Estimates, from a fitted model

For each compound: ML-estimated thermal conductivity [W/(m K)]; ML-estimated volume per atom [Å³]; ML-estimated Young modulus [GPa]; ML-estimated nanoindentation hardness [gigapascals]
K₂Ti₂O₅: 2.75 15.2 92 4.62
FeSi₇: 9.4 14.8 219 9.0
Hf₂As₄S₁₃: 1.89 23 33.6 1.30
Zn₀.₄Hg₀.₆S: 1.03 23 59 1.20
LiY₀.₄₇Lu₀.₅₃F₄: 4.16 11.8 95 2.62
S₀.₉₅O₀.₀₅: 1.73 26 15.0 0.81
NdGdO3 (R-3c): 2.35 15.0 169 6.3
CoTiO4: 5.5 10.6 170 8.8